ML-r2SCAN, quasi-harmonic to first order predicts that Mg3Al14Ga7Tc21 (Pm) has a r²SCAN orientation-averaged coefficient of linear thermal expansion at 300 K of 8.2 ppm/°C.
ML-r2SCAN meta-GGA predicts that Sr3Ga3Cl6F8 (P2/c) has an αV/3 at 300 K of 23.6 ppm/°C.
ML-r2SCAN, quasi-harmonic to first order gives CaZn2BeO4 (I-42m) a r²SCAN orientation-averaged coefficient of linear thermal expansion at 300 K of 5.6 ppm/°C.
ML-r2SCAN, quasi-harmonic to first order gives Ta2CO (P63/mmc) a r²SCAN orientation-averaged coefficient of linear thermal expansion at 300 K of 5.6 ppm/°C.
ML-r2SCAN, quasi-harmonic to first order predicts that Y3SnN (P4/mbm) has a r²SCAN orientation-averaged coefficient of linear thermal expansion at 300 K of 10.6 ppm/°C.
ML-r2SCAN, quasi-harmonic to first order gives BaGaO3 (Pm-3m) a r²SCAN orientation-averaged coefficient of linear thermal expansion at 300 K of 14.6 ppm/°C.
ML-r2SCAN, quasi-harmonic to first order predicts that ordered Hf2Zr0.25Ti0.75N2 (Pnma) has a r²SCAN orientation-averaged coefficient of linear thermal expansion at 300 K of 6.2 ppm/°C.
ML-r2SCAN meta-GGA predicts that V3B (Cmcm) has an αV/3 at 300 K of 6.0 ppm/°C.